# Values estimated by a neural network for real and hypothetical materials

When R-3m CuAlO2(01-12) on Fm-3m PbSe(111) is calculated with ML-r2SCAN+rVV10 with HSE06 band edges, the band offset VBM(CuAlO₂) − VBM(PbSe) is -1.73 eV.

We ran ML-r2SCAN meta-GGA on NbCo2 on InGaAs2(110) and found that its energy per unit interface area is 1.05 J/m².

We ran ML-r2SCAN with HSE06 band edges on the Ag_Hg defect in AgKHgGeSe₄ (I-4, No. 82) (remark: further charges may be stable) and found that its transition level ε(-/0) measured from the VBM is 0.13 eV.

When the Te_Zn defect in Be₃Zn₃Te₄SeS (Fdd2, No. 43) (in the growth that favours it most) is calculated with ML-r2SCAN+rVV10 with HSE06 band edges (remark: further charges may be stable), the energy of defect formation with the Fermi level at the gap centre is 2.27 eV.